Surrogate-model predictions (not first-principles results).

tetragonal CaPd12As3 (P4/mmm, tetragonal) / ML-r2SCAN meta-GGA / heat of formation -0.4 eV atom⁻¹
TiW2O6 (P42/mnm) / ML-HSE06 hybrid DFT / estimated Eg 0.5 eV
tetragonal CaMg3GeN4 (I4_1/a, tetragonal), Ge-on-Mg antisite defect (Ge_{Mg}), in the growth that favours it most / ML-r²SCAN with HSE06 band edges (remark: further charges may be stable) / energy of defect formation with the Fermi level at the gap centre 0.7 eV
Y5AlN6 (C2/m), Al and Y on each other's sites, charge: 0 / ML-r2SCAN meta-GGA / ΔE for site exchange of a nearby atom pair 1.9 eV